{"formula": "ScNi2", "sg": "Pmmn, orthorhombic", "xc": "ML-DFT-r2SCAN", "ρ(300 K) [μΩ-cm]": 20.6}
{"formula": "TaHf2B6", "sg": "P2, monoclinic", "xc": "ML-DFT-r2SCAN", "ρ(300 K) [μΩ-cm]": 10.0}
{"formula": "Ga2Au2Sr", "sg": "P4/nmm, tetragonal", "xc": "ML-DFT-r2SCAN", "ρ(300 K) [μΩ-cm]": 31.0}
{"formula": "RuZr6N4", "sg": "Cmcm, orthorhombic", "xc": "ML-DFT-r2SCAN", "ρ(300 K) [μΩ-cm]": 55}
{"formula": "Nb2Sr3Te2", "sg": "Immm, orthorhombic", "xc": "ML-DFT-r2SCAN", "ρ(300 K) [μΩ-cm]": 93}
{"formula": "ZrLa3N4", "sg": "R-3m, rhombohedral", "xc": "ML-DFT-r2SCAN", "ρ(300 K) [μΩ-cm]": 55}
{"formula": "padmaite (BiPdSe)", "xc": "ML-DFT-r2SCAN", "ρ(300 K) [μΩ-cm]": 45.7}
{"formula": "Sr2Mn2P5Pt7", "sg": "Cmc21, orthorhombic", "xc": "ML-DFT-r2SCAN", "ρ(300 K) [μΩ-cm]": 118}